Approximate values: calculated results with some random noise added.

Note that the approximate r2SCAN with HSE06 band edges n-type barrier height for VRh on 3C-SiC(001) (remark: this method failed its lab check) is 0.7 eV.
Based on approximate r2SCAN+rVV10 with HSE06 band edges, the n-type barrier height for a C15 PrMg2 (110) contact on tetragonal silver gallium sulfide (101) (remark: this method failed a lab check: a barrier's change between two metals on one substrate; 4f levels left out) is estimated at 0.1 eV.
The n-type barrier height that approximate r2SCAN+rVV10 with HSE06 band edges assigns to aluminum phosphate (10−12) with an aluminum (111) overlayer is 1.91 eV.
Question: For cadmium selenide (10-10) covered by terbium (remark: this method failed a lab check: a barrier's change between two contacts on one III–V crystal; this method failed a lab check: a barrier's change between two nitrides or other such compounds on Si or Ge; 4f levels left out), what is the n-type barrier height in approximate r2SCAN with HSE06 band edges? Answer: -0.5 eV.
We report the approximate r2SCAN with HSE06 band edges n-type barrier height for silicon (001) covered by Ca5Ge3 as about 0.75 eV.
Approximate r2SCAN+rVV10 with HSE06 band edges predicts the n-type barrier height for a C15 MgCu2 (110) contact on rhombohedral strontium nitride iodide (0001) (remark: this method failed a lab check: a barrier's change between two metals on one substrate) to be 1.1 eV.
In the approximate r2SCAN with HSE06 band edges description of Cd2SeTe (001) covered by nickel germanide (remark: this method failed a lab check: a barrier's change between two contacts on one III–V crystal; this method failed a lab check: a barrier's change between two nitrides or other such compounds on Si or Ge), the n-type barrier height is about 0.7 eV.
Entry for a L12 ScRh3 (111) contact on monoclinic zinc metasilicate (100) (remark: this method failed a lab check: a barrier's change between two metals on one substrate): approximate r2SCAN+rVV10 with HSE06 band edges n-type barrier height = 1.59 eV.
When a cubic cobalt monosilicide (110) contact on half-Heusler DyNiSb (110) (remark: this method failed a lab check: a barrier's change between two metals on one substrate; 4f levels left out) is treated with approximate r2SCAN+rVV10 with HSE06 band edges, the n-type barrier height is 0.3 eV.
The n-type barrier height obtained with approximate r2SCAN+rVV10 with HSE06 band edges for an orthorhombic chrome carbide (100) contact on rhombohedral indium monoselenide (0001) (remark: this method failed a lab check: a barrier's change between two metals on one substrate) is 0.48 eV.
If you need the n-type barrier height for lanthanum phosphate (001) with a tungsten (110) overlayer, approximate r2SCAN+rVV10 with HSE06 band edges gives 2.67 eV.
With approximate r2SCAN with HSE06 band edges, the n-type barrier height for SiGe (001) covered by lanthanum is 0.14 eV.
The short answer is that the approximate r2SCAN with HSE06 band edges n-type barrier height for N-terminated diamond (001) covered by ScRh (remark: this method failed its lab check) is about 3.14 eV.
The approximate r2SCAN with HSE06 band edges prediction for the n-type barrier height of germanium (110) covered by Y3Si5 is 0.36 eV.
